Formula, Space group, Case, Functional, Remark, Result
orthorhombic Ir₂Si (100) on rhombohedral LaCuO₂ (01-12), -, -, ML-r²SCAN+rVV10 with HSE06 band edges, this method failed a lab check, ΦBn 1.80 eV
cubic Ti₆Ni₇Zn₁₆(110) slab, Fm-3m, -, ML-RPBE, -, adsorption energy of atomic hydrogen at the GGA-RPBE level -0.89 eV
amorphous SiO2/HfO2 with an oxide layer of 75% Cs and 25% Pb, -, -, ML-r2SCAN meta-GGA, a learned potential made the glass; this method failed a lab check; the HfO2 is largely crystalline, threshold voltage shift ΔVth -1.960 V
monolayer PbI2 on Pt(110), -, -, ML-r²SCAN+rVV10, -, rigid work of separation 1.36 J m-2
NiRh/HfSiO₄ interface, -, -, ML-r2SCAN meta-GGA, a learned potential made the glass, unrelaxed work of adhesion 1.04 J m-2
cubic RbAgI₂(100) slab, Pm-3m, from the bulk band edges, ML-r²SCAN+rVV10, -, ionization potential 5.12 eV
interface of GaAs₁₋ₓPₓ (x = 0.75) with ZnₓCd₁₋ₓS (x = 0.375) grown on In₀.₆₂₅Ga₀.₃₇₅P(110), -, -, ML-HSE06 with spin–orbit coupling, this method failed a lab check, conduction band discontinuity ΔEc (positive if higher in Zn₀.₃₇₅Cd₀.₆₂₅S) -0.38 eV
cooperite (PtS), -, "interchange of one Pt atom and one S atom, charge: 0", ML-r2SCAN meta-GGA, -, antisite pair formation energy (nearby sites) 4.13 eV